Estimates from a network trained on simulations for materials that may not exist

amorphous Zr57Lu22Y13Bi8 oxide by ML-r2SCAN+rVV10 (remark: a learned potential made the glass) => E-modulus 122 GPa
non-crystalline Zr0.6Bi0.33Ti0.07Ox by ML-r2SCAN with HSE06's shift (remark: a learned potential made the glass; this method failed a lab check) => predicted E_g (Tauc) 3.83 eV
Sr2Pd6InSi [I4/mmm, No. 139] by ML-r2SCAN meta-GGA => bare plasma frequency ω_pl 3.73 eV
Zr3Au deposited on 3C-SiC(001) by ML-r2SCAN with HSE06 band edges (remark: this method failed a lab check) => n-type barrier height 0.30 eV